Machine-learning estimates, not calculations

{"formula": "monoclinic ZrO2", "sg": "P21/c", "case": "Ba on Zr's site next to Y on Zr's site", "xc": "surrogate DFT-HSE06", "E_bind (Ba_Zr[2−] + Y_Zr[−] -> (Ba_Zr-Y_Zr)[3−], energy released on pairing) [eV]": -0.25}
{"formula": "wurtzite AlN", "sg": "P63mc", "case": "Hf on Al's site next to Mo on Al's site", "xc": "ML-predicted DFT-HSE06", "E_bind (neutral pair from neutral constituents, energy released on pairing) [eV]": 1.43}
{"formula": "MgO", "sg": "Fm-3m", "case": "Be on Mg's site next to Be on Mg's site", "xc": "surrogate DFT-HSE06", "E_bind (E_F at midgap, energy released on pairing) [eV]": 0.38}
{"formula": "4H-SiC", "sg": "P63mc", "case": "silicon–magnesium defect pair (Si_i–Mg_Si)", "xc": "ML-DFT-HSE06", "E_bind (neutral pair from neutral constituents, energy released on pairing) [eV]": 5.52}
{"formula": "zinc-blende GaAs", "sg": "F-43m", "case": "complex of interstitial vanadium and beryllium incorporated on the gallium sublattice", "xc": "estimated DFT-HSE06", "E_bind (Be_Ga[−] + vanadium_i[2+] -> (Be_Ga-vanadium_i)[+], energy released on pairing) [eV]": 0.85}
{"formula": "HfO2", "sg": "Pca21", "case": "Nb on Hf's site next to a vacancy of O", "xc": "ML-estimated DFT-HSE06", "E_bind (E_F at the CBM, energy released on pairing) [eV]": 0.59}
{"formula": "rhombohedral LaAlO3", "sg": "R-3c", "case": "C on O's site next to interstitial Mn", "xc": "estimated DFT-HSE06", "E_bind (C_O[6+] + Mn_i[2+] -> (C_O-Mn_i)[8+], energy released on pairing) [eV]": -1.35}
{"formula": "c-In2O3", "case": "vacancy–calcium defect pair (Vac_In–Ca_In)", "xc": "ML-predicted DFT-HSE06", "E_bind (Fermi level at the host's own trapped hole's level, energy released on pairing) [eV]": 1.15}
{"formula": "wurtzite GaN", "sg": "P63mc", "case": "B on Ga's site next to Nb on Ga's site", "xc": "ML-estimated DFT-HSE06", "E_bind (neutral pair from neutral constituents, energy released on pairing) [eV]": 0.3}
{"formula": "HfZrO4", "sg": "Pc", "case": "Al on Hf's site next to Ba on Zr's site, an ordered alloy", "xc": "surrogate DFT-HSE06", "E_bind (neutral pair from neutral constituents, energy released on pairing) [eV]": 1.55}
{"formula": "zircon (ZrSiO4)", "case": "vacancy–indium defect pair (Vac_O–In_Si)", "xc": "ML-predicted DFT-HSE06", "E_bind (In_Si[−] + Vac_O[0] -> (In_Si-Vac_O)[−], energy released on pairing) [eV]": 1.27}
{"formula": "cubic diamond (C)", "case": "nitrogen–hydrogen defect pair (N_i–H_i)", "xc": "estimated DFT-HSE06", "E_bind (E_F at the CBM, energy released on pairing) [eV]": 0.93}
{"formula": "wurtzite ZnO", "sg": "P63mc", "case": "yttrium–nitrogen defect pair (Y_Zn–N_O)", "xc": "ML-DFT-HSE06", "E_bind (N_O[0] + Y_Zn[+] -> (N_O-Y_Zn)[+], energy released on pairing) [eV]": 0.1}
{"formula": "alpha-Al2O3", "sg": "R-3c", "case": "oxygen–cobalt defect pair (O_i–Co_i)", "xc": "estimated DFT-HSE06", "E_bind (Co_i[+] + O_i[−] -> (Co_i-O_i)[0], energy released on pairing) [eV]": 2.07}
{"formula": "zinc-blende InP", "sg": "F-43m", "case": "Ge on In's site next to Na on In's site", "xc": "surrogate DFT-HSE06", "E_bind (Ge_In[+] + Na_In[2−] -> (Ge_In-Na_In)[−], energy released on pairing) [eV]": 0.68}
{"formula": "cubic CaF2", "case": "vacancy–nitrogen defect pair (Vac_Ca–N_F)", "xc": "ML-estimated DFT-HSE06", "E_bind (N_F[3+] + Vac_Ca[−] -> (N_F-Vac_Ca)[2+], energy released on pairing) [eV]": 4.42}